Approximate values from a learned model for known or invented materials:

Task: estimate the ML-DFT-r2SCAN result for the (01-12) trigonal Cs1 La2 Sn1 Te2 surface (space group P-3m1, no. 164).
Answer: vacuum work function 3.2 eV

Task: estimate the ML-DFT-r2SCAN result for the (001) tetragonal Ni1 Pt2 surface (space group I4/mcm, no. 140).
Answer: vacuum work function 5.3 eV

Task: estimate the ML-DFT-r2SCAN result for the (010) orthorhombic Ca2 Co1 Mg1 Sn4 surface (space group Amm2, no. 38).
Answer: vacuum work function 3.8 eV

Task: estimate the ML-DFT-r2SCAN result for the (110) monoclinic Ac1 Mg7 Rh8 Si10 surface (space group P21/m, no. 11).
Answer: vacuum work function 3.8 eV